{"compound": "β-Al₁.₅In₀.₂₅Ga₀.₂₅O₃/β-AlₓIn₁₋ₓGaO₃ (x = 0.75) grown on β-AlIn₀.₂₅Ga₀.₇₅O₃(2̄01)", "method": "an ML model of a dielectric-dependent hybrid with spin–orbit coupling", "remark": "this method failed a lab check", "barrier height for electrons going from β-Al₁.₅In₀.₂₅Ga₀.₂₅O₃ to β-Al₀.₇₅In₀.₂₅GaO₃ [eV]": -0.5}
{"compound": "KTaO₃/LaₓBi₁₋ₓScO₃ (x = 0.5) grown on PrScO₃(001)", "method": "an ML model of a dielectric-dependent hybrid with spin–orbit coupling", "remark": "this method failed a lab check", "barrier height for electrons going from KTaO₃ to La₀.₅Bi₀.₅ScO₃ [eV]": 0.9}
{"compound": "KTaO₃/KₓAg₁₋ₓNbO₃ (x = 0.5) grown on CaHfO₃(001)", "method": "an ML model of a dielectric-dependent hybrid with spin–orbit coupling", "remark": "this method failed a lab check", "barrier height for electrons going from KTaO₃ to K₀.₅Ag₀.₅NbO₃ [eV]": -0.6}
{"compound": "β-Al₁.₂₅In₀.₅Ga₀.₂₅O₃/β-(AlₓGa₁₋ₓ)₂O₃ (x = 0.625) grown on β-Al₀.₇₅In₀.₂₅GaO₃(010)", "method": "an ML model of a dielectric-dependent hybrid with spin–orbit coupling", "remark": "this method failed a lab check", "barrier height for electrons going from β-Al₁.₂₅In₀.₅Ga₀.₂₅O₃ to β-Al₁.₂₅Ga₀.₇₅O₃ [eV]": 0.9}
{"compound": "PbTiO₃/KₓNa₁₋ₓSbO₃ (x = 0.5) grown on K₀.₅Ag₀.₅TaO₃(001)", "method": "an ML model of a dielectric-dependent hybrid with spin–orbit coupling", "remark": "this method failed a lab check", "barrier height for electrons going from PbTiO₃ to K₀.₅Na₀.₅SbO₃ [eV]": -2.0}
{"compound": "PbTiO₃/YGaₓLu₁₋ₓO₃ (x = 0.25) grown on YInO₃(001)", "method": "an ML model of a dielectric-dependent hybrid with spin–orbit coupling", "remark": "this method failed a lab check", "barrier height for electrons going from PbTiO₃ to YGa₀.₂₅Lu₀.₇₅O₃ [eV]": 2.9}
{"compound": "β-Al1.5Ga0.5O3/β-Al0.75In0.25GaO3 on β-In0.25Ga1.75O3(010)", "method": "an ML model of a dielectric-dependent hybrid with spin–orbit coupling", "remark": "this method failed a lab check", "barrier height for electrons going from β-Al₁.₅Ga₀.₅O₃ to β-Al₀.₇₅In₀.₂₅GaO₃ [eV]": -0.9}
{"compound": "PbHfₓTi₁₋ₓO₃ (x = 0.5)/BaSnO₃ grown on PrScO₃(001)", "method": "an ML model of a dielectric-dependent hybrid with spin–orbit coupling", "remark": "this method failed a lab check", "barrier height for electrons going from PbHf₀.₅Ti₀.₅O₃ to BaSnO₃ [eV]": -1.2}
{"compound": "β-Al0.25In0.25Ga1.5O3/β-In0.25Ga1.75O3 on β-In0.25Ga1.75O3(001)", "method": "an ML model of a dielectric-dependent hybrid with spin–orbit coupling", "remark": "this method failed a lab check", "barrier height for electrons going from β-Al₀.₂₅In₀.₂₅Ga₁.₅O₃ to β-In₀.₂₅Ga₁.₇₅O₃ [eV]": -0.2}
{"compound": "CaHfO₃/BaZrₓTi₁₋ₓO₃ (x = 0.75) grown on NdScO₃(001)", "method": "an ML model of a dielectric-dependent hybrid with spin–orbit coupling", "remark": "this method failed a lab check", "barrier height for electrons going from CaHfO₃ to BaZr₀.₇₅Ti₀.₂₅O₃ [eV]": -2.1}
{"compound": "PbZrₓSn₁₋ₓO₃ (x = 0.25)/Ba₀.₅Pb₀.₅Zr₀.₅Ge₀.₅O₃ grown on KTaO₃(001)", "method": "an ML model of a dielectric-dependent hybrid with spin–orbit coupling", "remark": "this method failed a lab check", "barrier height for electrons going from PbZr₀.₂₅Sn₀.₇₅O₃ to Ba₀.₅Pb₀.₅Zr₀.₅Ge₀.₅O₃ [eV]": 1.1}
{"compound": "β-Al0.75Ga1.25O3/β-In0.25Ga1.75O3 on β-Ga2O3(001)", "method": "an ML model of a dielectric-dependent hybrid with spin–orbit coupling", "remark": "this method failed a lab check", "barrier height for electrons going from β-Al₀.₇₅Ga₁.₂₅O₃ to β-In₀.₂₅Ga₁.₇₅O₃ [eV]": -0.8}
{"compound": "β-Ga₂O₃/β-(AlₓIn₁₋ₓ)₂O₃ (x = 0.75) grown on β-Al₁.₅Ga₀.₅O₃(010)", "method": "an ML model of a dielectric-dependent hybrid with spin–orbit coupling", "remark": "this method failed a lab check", "barrier height for electrons going from β-Ga₂O₃ to β-Al₁.₅In₀.₅O₃ [eV]": 0.8}
{"compound": "PbSnO₃/La₀.₅Bi₀.₅In₀.₅Y₀.₅O₃ grown on Ba₀.₅Pb₀.₅Sn₀.₅Ti₀.₅O₃(001)", "method": "an ML model of a dielectric-dependent hybrid with spin–orbit coupling", "remark": "this method failed a lab check", "barrier height for electrons going from PbSnO₃ to La₀.₅Bi₀.₅In₀.₅Y₀.₅O₃ [eV]": 1.3}
{"compound": "PbSnO3/KTaO3 on BaHf0.5Sn0.5O3(001)", "method": "an ML model of a dielectric-dependent hybrid with spin–orbit coupling", "remark": "this method failed a lab check", "barrier height for electrons going from PbSnO₃ to KTaO₃ [eV]": 0.1}
{"compound": "AgNbO₃/NaₓAg₁₋ₓTaO₃ (x = 0.5) grown on CaZr₀.₅Hf₀.₅O₃(001)", "method": "an ML model of a dielectric-dependent hybrid with spin–orbit coupling", "remark": "this method failed a lab check", "barrier height for electrons going from AgNbO₃ to Na₀.₅Ag₀.₅TaO₃ [eV]": 0.9}
{"compound": "KTaₓSb₁₋ₓO₃ (x = 0.25)/NaSbO₃ grown on PrScO₃(001)", "method": "an ML model of a dielectric-dependent hybrid with spin–orbit coupling", "remark": "this method failed a lab check", "barrier height for electrons going from KTa₀.₂₅Sb₀.₇₅O₃ to NaSbO₃ [eV]": -0.2}
{"compound": "β-Al0.75In0.5Ga0.75O3/β-Al1.25Ga0.75O3 on β-Al1.5In0.5O3(001)", "method": "an ML model of a dielectric-dependent hybrid with spin–orbit coupling", "remark": "this method failed a lab check", "barrier height for electrons going from β-Al₀.₇₅In₀.₅Ga₀.₇₅O₃ to β-Al₁.₂₅Ga₀.₇₅O₃ [eV]": 1.1}
{"compound": "BiSc0.25Al0.75O3/Sr0.5Ca0.5Sn0.75Ge0.25O3 interface on K0.5Ag0.5NbO3(001)", "method": "an ML model of a dielectric-dependent hybrid with spin–orbit coupling", "remark": "this method failed a lab check", "barrier height for electrons going from BiAl₀.₇₅Sc₀.₂₅O₃ to Sr₀.₅Ca₀.₅Sn₀.₇₅Ge₀.₂₅O₃ [eV]": 0.0}
{"compound": "Ba0.5Sr0.5ZrO3/Sr0.5Pb0.5Zr0.75Ti0.25O3 on NdScO3(001)", "method": "an ML model of a dielectric-dependent hybrid with spin–orbit coupling", "remark": "this method failed a lab check", "barrier height for electrons going from Ba₀.₅Sr₀.₅ZrO₃ to Sr₀.₅Pb₀.₅Zr₀.₇₅Ti₀.₂₅O₃ [eV]": -0.8}
{"compound": "PbHfO₃/BiGaₓIn₁₋ₓO₃ (x = 0.75) grown on PrScO₃(001)", "method": "an ML model of a dielectric-dependent hybrid with spin–orbit coupling", "remark": "this method failed a lab check", "barrier height for electrons going from PbHfO₃ to BiGa₀.₇₅In₀.₂₅O₃ [eV]": -0.2}
{"compound": "β-Al₀.₇₅In₀.₅Ga₀.₇₅O₃/β-(InₓGa₁₋ₓ)₂O₃ (x = 0.25) grown on β-Al₁.₂₅In₀.₂₅Ga₀.₅O₃(2̄01)", "method": "an ML model of a dielectric-dependent hybrid with spin–orbit coupling", "remark": "this method failed a lab check", "barrier height for electrons going from β-Al₀.₇₅In₀.₅Ga₀.₇₅O₃ to β-In₀.₅Ga₁.₅O₃ [eV]": -0.4}
{"compound": "SrSnₓGe₁₋ₓO₃ (x = 0.75)/CaHfO₃ grown on K₀.₅Ag₀.₅Ta₀.₇₅Sb₀.₂₅O₃(001)", "method": "an ML model of a dielectric-dependent hybrid with spin–orbit coupling", "remark": "this method failed a lab check", "barrier height for electrons going from SrSn₀.₇₅Ge₀.₂₅O₃ to CaHfO₃ [eV]": 2.9}
{"compound": "NaNbO₃/SrHfₓSn₁₋ₓO₃ (x = 0.75) grown on NdScO₃(001)", "method": "an ML model of a dielectric-dependent hybrid with spin–orbit coupling", "remark": "this method failed a lab check", "barrier height for electrons going from NaNbO₃ to SrHf₀.₇₅Sn₀.₂₅O₃ [eV]": 3.0}
{"compound": "β-Al₀.₇₅In₀.₅Ga₀.₇₅O₃/β-Al₁.₂₅In₀.₅Ga₀.₂₅O₃ grown on β-Ga₂O₃(2̄01)", "method": "an ML model of a dielectric-dependent hybrid with spin–orbit coupling", "remark": "this method failed a lab check", "barrier height for electrons going from β-Al₀.₇₅In₀.₅Ga₀.₇₅O₃ to β-Al₁.₂₅In₀.₅Ga₀.₂₅O₃ [eV]": 0.4}
{"compound": "CaTiO₃/BaTiO₃ grown on BiScO₃(001)", "method": "an ML model of a dielectric-dependent hybrid with spin–orbit coupling", "remark": "this method failed a lab check", "barrier height for electrons going from CaTiO₃ to BaTiO₃ [eV]": -0.4}
{"compound": "β-(AlₓIn₁₋ₓ)₂O₃ (x = 0.75)/β-(InₓGa₁₋ₓ)₂O₃ (x = 0.125) grown on β-Al₀.₇₅In₀.₂₅GaO₃(001)", "method": "an ML model of a dielectric-dependent hybrid with spin–orbit coupling", "remark": "this method failed a lab check", "barrier height for electrons going from β-Al₁.₅In₀.₅O₃ to β-In₀.₂₅Ga₁.₇₅O₃ [eV]": -1.0}
{"compound": "BaₓPb₁₋ₓTiO₃ (x = 0.5)/Ba₀.₅Pb₀.₅Hf₀.₂₅Ti₀.₇₅O₃ grown on KTaO₃(001)", "method": "an ML model of a dielectric-dependent hybrid with spin–orbit coupling", "remark": "this method failed a lab check", "barrier height for electrons going from Ba₀.₅Pb₀.₅TiO₃ to Ba₀.₅Pb₀.₅Hf₀.₂₅Ti₀.₇₅O₃ [eV]": 0.0}
{"compound": "AgSbO₃/AgTaₓNb₁₋ₓO₃ (x = 0.5) grown on K₀.₅Ag₀.₅TaO₃(001)", "method": "an ML model of a dielectric-dependent hybrid with spin–orbit coupling", "remark": "this method failed a lab check", "barrier height for electrons going from AgSbO₃ to AgTa₀.₅Nb₀.₅O₃ [eV]": 1.8}
{"compound": "PbSnO3/BiY0.5Al0.5O3 interface on SrTiO3(001)", "method": "an ML model of a dielectric-dependent hybrid with spin–orbit coupling", "remark": "this method failed a lab check", "barrier height for electrons going from PbSnO₃ to BiAl₀.₅Y₀.₅O₃ [eV]": 0.3}
{"compound": "SrHfO₃/NaSbO₃ grown on SrTiO₃(001)", "method": "an ML model of a dielectric-dependent hybrid with spin–orbit coupling", "remark": "this method failed a lab check", "barrier height for electrons going from SrHfO₃ to NaSbO₃ [eV]": -3.5}
{"compound": "β-Al0.75In0.5Ga0.75O3/β-Al0.75Ga1.25O3 on β-Al1.5Ga0.5O3(−201)", "method": "an ML model of a dielectric-dependent hybrid with spin–orbit coupling", "remark": "this method failed a lab check", "barrier height for electrons going from β-Al₀.₇₅In₀.₅Ga₀.₇₅O₃ to β-Al₀.₇₅Ga₁.₂₅O₃ [eV]": 0.6}